Machine-learning estimates, not calculations

{"compound": "cubic TbHg(100) on a trigonal La2O2Se(0001) substrate", "method": "surrogate r2SCAN+rVV10", "remark": "this method failed a lab check: work of separation", "work of separation [J/m²]": 1.61}
{"compound": "orthorhombic Ge2ON2(110) on a hexagonal ZnO(10-10) substrate", "method": "surrogate r2SCAN+rVV10", "work of separation [J/m²]": 2.09}